Estimated by a model fitted to DFT

Q: What does ML-predicted r2SCAN+rVV10 give for TiTc(111)/Na2O(111) (remark: this method failed a lab check: work of separation)?
A: The work of separation W_sep is 1.6 J m-2.

Task: estimate the ML-predicted r2SCAN+rVV10 result for Pd(100)/AgLaOS(102) (remark: this method failed a lab check: work of separation).
Answer: work of separation W_sep 1.9 J m-2